ML estimates for known or invented materials (not calculations)

InAu6Zn8 (space group Pbcm)
functional: ML-DFT (r2SCAN)
real part of the relative permittivity at 633 nm: -19.1

MoAgSi2 (space group Pmmn)
functional: ML-DFT (r2SCAN)
real part of the relative permittivity at 633 nm: 12.2

VCoRhCu (space group F-43m)
functional: ML-DFT (r2SCAN)
real part of the relative permittivity at 633 nm: 1.4

Sc2Ti3Ga5Ru5Pt5 (space group Fmmm)
functional: ML-DFT (r2SCAN)
real part of the relative permittivity at 633 nm: 10.6